Mg12SnGe2As3 (P4/mcc) by ML-DFT (r2SCAN) => estimated band gap 0.0 eV
Al1 La1 Ni31 Si1 (R3m) by ML-DFT (r2SCAN) => estimated band gap 0.0 eV
C13H15NO4S (P21) by ML-r2SCAN+rVV10 => estimated band gap 4.0 eV
Fr6Bi3B10H25 (Cm) by ML-r2SCAN+rVV10 => E_f -0.3 eV atom⁻¹
P3 Rh4 Sc1 Sr2 (P-4m2) by ML-DFT (r2SCAN) => E_f -1.1 eV atom⁻¹
MgPTe3 bilayer by ML-r2SCAN+rVV10 (remark: this method failed a lab check) => work of separation 0.25 J m-2
amorphous SiLaTaOxNy (Si:La:Ta = 70:19:11, O:N = 86:14) by ML-r2SCAN+rVV10 (remark: a learned potential made the glass) => elastic modulus (E) 84 GPa
C5 Hf4 Ti1 (I4/m) by ML-DFT (r2SCAN) (remark: without LO-TO splitting) => highest optical phonon frequency at Γ 655 1/cm